These calculated values have been blurred a little, so none is exact

compound & space group & case & method & remark & result \\
\hline
bixbyite Y2O3 & - & Ca substituting for Y next to one Ca atom in place of a host Y atom & approximate HSE06 & - & binding energy, neutral complex from neutral partners 0.7 eV \\
rutile GeO2 & - & As occupying one Ge site directly beside Sb on the Ge sublattice & approximate HSE06 & - & location of ε(+2/0) above the valence band edge 3.03 eV \\
monoclinic Ga2O3 & - & Zn substituting for Ga beside a F_O substitution & approximate HSE06 & - & transition level below conduction band (+1/0) 4.04 eV \\
wurtzite GaN & - & Ca on the Ga site next to a Zn atom occupying a Ga site & approximate HSE06 & the host may rearrange around Ca_Ga–Zn_Ga(+1) & reaction energy gain for Ca_Ga(+1) + Zn_Ga(0) → Ca_Ga–Zn_Ga(+1) 1.14 eV \\
o-HfO2 & Pca21 & N replacing an O atom beside substitutional C on the O sublattice & approximate HSE06 & C_O–N_O(+5) may not be converged & +5/+3 thermodynamic level (from VBM) 1.97 eV \\
4H-SiC & - & nitrogen substituting for carbon paired with substitutional sulfur on the carbon sublattice & approximate HSE06 & - & energy released by the reaction N_C(+1) + S_C(+1) → N_C–S_C(+2) -0.59 eV \\
α-quartz SiO2 & P3221 & nearest-neighbor pair of a magnesium atom occupying a silicon site and aluminum substituting for silicon & approximate HSE06 & Al_Si–Mg_Si(-3) may not be converged & complex binding energy with E_F at the conduction band's bottom -1.94 eV \\
wurtzite AlN & - & substitutional B on the Al site and Mg on the Al sublattice side by side & approximate HSE06 & - & binding energy of the neutral pair 0.94 eV \\
hexagonal La2O3 & - & Ge_La substitutional defect directly beside one Y atom in place of a host La atom & approximate HSE06 & Ge_La–Y_La(-1) has rearranged away from the named sites; the host may rearrange around Ge_La–Y_La(-1) & transition level above valence band (+1/-1) 3.35 eV \\
AlAs & F-43m & migration of interstitial lanthanum, zinc-blende, charge +3 & approximate r2SCAN & In r2SCAN a form with the displaced host atom further from the guest, or the host further rearranged, lies up to 0.2 eV below the lowest compact form & rate-limiting migration barrier (in all three dimensions) 0.38 eV \\
SnO2 & P42/mnm & He interstitial in charge state 0, rutile & approximate HSE06 & - & long-range migration barrier (along [0 0 1]) 0.74 eV \\
germanium & - & S-on-Ge substitution in the first coordination shell of a single S atom replacing Ge & approximate HSE06 & - & binding energy of the pair in charge state +2 2.25 eV \\